Estimates, from a fitted model

ML-estimated volume modulus [GPa]
InTe2 26.5
Pr2Si4N6C [P21/c] 150
In6Lu3Se11 42.6
CaRh2Al2 [I4/mmm] 111
Li2N2 [Immm] 46.0
CeNb4Sb12 [Im-3] 93
Ge4S3Sc2 71
Hf2S7Tb2 87